Sr2InGaNi2Pd2 (Pmma) by ML-r²SCAN → real part of the dielectric function at 633 nm -5.6
Ag2ThBr8 (C2/m, monoclinic) by ML-r2SCAN+rVV10 shifted to the HSE06 gap → static refractive index n(0) 2.01
TiMo(SnO4)3 (R3c) by ML-r2SCAN+U → c-axis electron effective mass 5.2 m_e
MnAsS3 (C2/m, monoclinic) by ML-r2SCAN shifted to the HSE06 gap → estimated optical absorption onset relative to E_g 0.264 eV
Mg7InPd24 (P-3, trigonal) by ML-r²SCAN → lowest-energy plasmon 10.4 eV
K3VO3Se (P2_1/m, monoclinic) by ML-r²SCAN → valence-band Fröhlich constant 11.3
NaLiSc2S4 (P-1) by ML-HSE06 → below-gap reflectance 0.159
MoMn4C2 (Cmcm, orthorhombic) by ML-r²SCAN → Debye temperature (Θ_D) 537 K
cubic CdS(100)/monoclinic PbTi3O7(100) stack by ML-r2SCAN+rVV10 → interface dipole potential step ΔV 0.80 eV
C4H10TeS2Cl4 (P1, triclinic) by ML-r2SCAN+rVV10 shifted to the HSE06 gap → static refractive index n(0) 1.98
BaSr2MgRh (P4/mmm) by ML-r²SCAN → minimum plasma frequency 2.82 eV
AsH4As2SO2F5 (P2_1/m, monoclinic) by ML-r2SCAN+rVV10 → valence band DOS mass 5.1 m_e
Ba2Sr3Zn2Si4As2 (Amm2, orthorhombic) by ML-r²SCAN → C_abs/V of a small sphere in water (700–1350 nm) 3.98 μm²/μm³
CrMn2AlN (P4/mmm) by ML-r²SCAN → total density of states (TDOS) at E_F 0.425 per eV per atom
MnCrB3O7 (Cmme, orthorhombic), at 300 K by ML-r2SCAN+U → median group velocity of heat-carrying phonons 4.91 km/s
CaCoF6 (R-3) by ML-r2SCAN+U → stiffness matrix element C12 -1 GPa